README: all listed values are machine-learned estimates of what the stated method would give and should not be cited as calculations or measurements. Some random noise has been added.

Within the surrogate HSE06 approximation, the binding energy (cost of moving the two defects far apart, all species neutral) for the Zr_i defect trapped at the O vacancy in GeO2 (P3121) takes the value 1.49 eV.
In the surrogate r2SCAN description of WNi4 on Si(001) with a substitutional S atom at the interface (remark: an idealized interface), the dopant segregation energy (best interface site relative to the semiconductor interior, negative if the interface is preferred) is about -2.1 eV.
Density functional theory with surrogate r2SCAN puts the interface segregation energy for a substitutional Sb atom at the plane of contact between amorphous Al0.9Mg0.1O1.45 and SiGe(001) (remark: an idealized interface; a learned potential made the glass) at -0.5 eV.
Surrogate HSE06 | the nearest-neighbour configuration of the O_i defect and a single Ru interstitial in germanium | pairing energy (isolated neutral defects minus neutral pair, positive if bound) | 0.02 eV
Going by surrogate HSE06, the neutral-pair binding energy for Mo substituting for Zr directly beside the Ti interstitial in monoclinic ZrO2 should be 4.9 eV.
Using surrogate HSE06, we find that the neutral-pair binding energy (positive when the pair is more stable than its separate neutral parts) for Na on the Ga sublattice in the first coordination shell of a single S interstitial in crystalline InGaZnO4, with Ga and Zn ordered in rows is 3.1 eV.
With surrogate r2SCAN, the segregation energy (dopant energy at the best interface site minus that inside the semiconductor) for an interface between amorphous Ba0.8La0.2O1.1 and Si(001) containing Sb at a site normally held by Si (remark: an idealized interface; a learned potential made the glass) is -0.53 eV.
Evaluating the best-site segregation energy (interface minus semiconductor interior) for the amorphous Ti0.8Zr0.2O2/Ge(001) interface with one Mo atom in an interstitial position (remark: an idealized interface; a learned potential made the glass) with surrogate r2SCAN gives -1.2 eV.
The predicted binding energy for SiGe, ordered as zinc blende (the real alloy is random) containing a single Na interstitial and the Y_Ge substitutional defect as nearest neighbours (remark: all defects neutral), using surrogate HSE06, is about 1.80 eV.
What does surrogate r2SCAN give for the segregation energy per dopant atom of Cl at an interstitial site at the interface of Si(001) with an overlayer of amorphous Ta0.7Ga0.3O2.2 (remark: an idealized interface; a learned potential made the glass)? -5.0 eV.
If you need the sequential binding energy (energy with which the preformed neutral cluster holds one further neutral interstitial) for one Ni atom in an interstitial position attached to the vacancy-centred Ga2V cluster in silicon, surrogate HSE06 gives 2.40 eV.
At the surrogate r2SCAN level, the interfacial work of separation (both surfaces relaxed, impurity retained by the one that binds it more strongly) for Pd(111) bonded to delafossite-type PdCoO2(01-12) with B at an areal density of 5.8 nm^-2 in between (remark: not checked against measurements) is 1.9 J/m2.
Turning to the C_i defect and substitutional Sb on the O site in adjacent positions in the hexagonal La2O3 lattice (remark: all defects neutral), the surrogate HSE06 binding energy amounts to 1.00 eV.
We report the surrogate r2SCAN bulk-to-interface segregation energy for one Ag atom in an interstitial position at an interface site in the VN/Si(110) stack (remark: an idealized interface) as about -1.4 eV.
Evaluating the work of separation after relaxation for the Al(001)/rock salt-type NaF(110) boundary decorated with 5.6e14 O atoms per square centimetre (remark: this method failed a lab check: a work of adhesion's change between two substrates) with surrogate r2SCAN+rVV10 gives about 0.95 J/m2.
If surrogate r2SCAN is used for the C interstitial at the interface between Pd and Si(001) (remark: an idealized interface), the resulting interfacial segregation energy (energy at the preferred interface site, taking the semiconductor interior as zero) is -2.8 eV.
Modelling Bi occupying one O site directly beside Sb substituting for O in TiO2 (I41/amd) (remark: all defects neutral) with surrogate HSE06, one finds that the pairwise binding energy is 1.6 eV.
If surrogate HSE06 is used for the 1NN complex of the Hf_In substitutional defect with an interstitial Pt atom in In2O3, the resulting binding energy (separated minus paired, all defects neutral) is 0.77 eV.
